Estimated by a model fitted to DFT

{"formula": "monoclinic ZrO2", "sg": "P21/c", "case": "Ca on Zr's site next to Mg on Zr's site", "xc": "ML-estimated HSE", "remark": "shallow levels aren't counted", "(2-/0) level relative to the valence band maximum [eV]": 1.33}
{"formula": "zinc blende ZnSe", "case": "Be_Zn-Hf_Zn", "xc": "estimated HSE", "remark": "shallow levels aren't counted", "(0/+) level relative to the valence band maximum [eV]": 2.1}